crystal  space group  method  plasma frequency ω$_p$ [eV]
Sr$_2$Ca$_4$Bi$_2$B$_2$Rh$_2$N  C2, no. 5  ML-r2SCAN+rVV10  2.62
La$_2$Ga$_4$RuRh  Amm2, no. 38  ML-r2SCAN meta-GGA  3.65